Crystal	Space group	Case	Functional	Remark	Donor level (+/0) above E<sub>v</sub> [eV]
Sr<sub>3</sub>Ti<sub>2</sub>O<sub>7</sub>	I4/mmm	F at the O position (F<sub>O</sub>)	ML-r2SCAN with HSE06 band edges	further charges may be stable	3.43
SiC	P6<sub>3</sub>mc	Al at the C position (Al<sub>C</sub>)	ML-HSE06	further charges may be stable	1.29
Sr<sub>3</sub>Sn<sub>2</sub>As<sub>4</sub>	P2<sub>1</sub>/c	As vacancy (V<sub>As</sub>)	ML-HSE06	further charges may be stable	1.21
GaAl<sub>3</sub>Sb<sub>4</sub>	P-43m	P at the Al position (P<sub>Al</sub>)	ML-DD-RSH-CAM	further charges may be stable	0.89
LiSbF<sub>6</sub>	R-3	Ga at the Sb position (Ga<sub>Sb</sub>)	ML-r2SCAN with HSE06 band edges	further charges may be stable	2.07
Na<sub>2</sub>O	Fm-3m	O vacancy (V<sub>O</sub>)	ML-HSE06	further charges may be stable	2.97
Ag2CdO4	I41/a	Tm on Cd's site	ML-r2SCAN with HSE06 band edges	further charges may be stable; 4f levels left out	2.03
MgZn<sub>2</sub>S<sub>3</sub>	Imm2	Al at the Mg position (Al<sub>Mg</sub>)	ML-DD-RSH-CAM	further charges may be stable	4.43
Cu<sub>2</sub>CdSnSe<sub>2</sub>S<sub>2</sub>	C2	F at the Se position (F<sub>Se</sub>)	ML-HSE06	further charges may be stable	0.82
YMg<sub>2</sub>NbN<sub>4</sub>	Pmn2<sub>1</sub>	N vacancy (V<sub>N</sub>)	ML-HSE06	further charges may be stable	2.99
LiCl·2H2O	P21/c	F on O's site	ML-r2SCAN with HSE06 band edges	further charges may be stable	3.55
Sr<sub>3</sub>CaO<sub>4</sub>	Cmmm	F at the O position (F<sub>O</sub>)	ML-HSE06	further charges may be stable	4.85
SrZnF<sub>4</sub>	P2<sub>1</sub>/c	Sr self-interstitial (Sr<sub>i</sub>)	ML-r2SCAN with HSE06 band edges	further charges may be stable	6.57
BaSrO2	Pnma	O vacancy	ML-r2SCAN with HSE06 band edges	further charges may be stable	3.61
SrAl2O4	Cmcm	O vacancy	ML-DD-RSH-CAM	further charges may be stable	5.30
BaAgScSe<sub>3</sub>	P2<sub>1</sub>/m	Fe at the Sc position (Fe<sub>Sc</sub>)	ML-HSE06	further charges may be stable	0.01
Mg2ZnS3	Cc	Eu on Zn's site	ML-HSE06	further charges may be stable	1.07
RbSc<sub>2</sub>AlGeS<sub>6</sub>	Pmm2	Ga at the Al position (Ga<sub>Al</sub>)	ML-r2SCAN with HSE06 band edges	further charges may be stable	0.09
Fe<sub>2</sub>O<sub>3</sub>	Pbcn	Cl at the O position (Cl<sub>O</sub>)	ML-r2SCAN with HSE06 band edges	further charges may be stable	2.99
Sr<sub>2</sub>YAgSe<sub>4</sub>	P2/m	Co at the Ag position (Co<sub>Ag</sub>)	ML-r2SCAN with HSE06 band edges	further charges may be stable	0.76
MnTe	P4<sub>2</sub>/m	Mn self-interstitial (Mn<sub>i</sub>)	ML-HSE06	further charges may be stable	1.72
MgTiO<sub>3</sub>	R3c	Cl at the O position (Cl<sub>O</sub>)	ML-r2SCAN with HSE06 band edges	further charges may be stable	4.26
Sr<sub>3</sub>W<sub>2</sub>O<sub>9</sub>	C2/c	N at the O position (N<sub>O</sub>)	ML-r2SCAN with HSE06 band edges	further charges may be stable	1.76
ZnGa2SiAs4	I-4	As on Zn's site	ML-r2SCAN+rVV10 with HSE06 band edges	further charges may be stable	1.15
NbRuSb	F-43m	Te on Sb's site	ML-HSE06	further charges may be stable	1.00
ScZnAsO	P4/nmm	F on O's site	ML-r2SCAN with HSE06 band edges	further charges may be stable	1.38
SnTe	Pnma	Sb at the Sn position (Sb<sub>Sn</sub>)	ML-r2SCAN+rVV10 with HSE06 band edges	further charges may be stable	0.45
orthorhombic AgAlO<sub>2</sub>	-	Cl at the O position (Cl<sub>O</sub>)	ML-HSE06	further charges may be stable	2.35
ScCoO<sub>3</sub>	P2/m	Zr at the Sc position (Zr<sub>Sc</sub>)	ML-DD-RSH-CAM	further charges may be stable	3.05
In<sub>2</sub>TiO<sub>5</sub>	Pnma	H at an interstitial site (H<sub>i</sub>)	ML-DD-RSH-CAM	further charges may be stable	4.55
MgGa<sub>2</sub>O<sub>4</sub>	P4<sub>1</sub>22	Sn at the Ga position (Sn<sub>Ga</sub>)	ML-DD-RSH-CAM	further charges may be stable	6.21
Zn<sub>4</sub>V<sub>2</sub>Te<sub>9</sub>	P2<sub>1</sub>	vanadium-on-Zn antisite	ML-r2SCAN with HSE06 band edges	further charges may be stable	0.40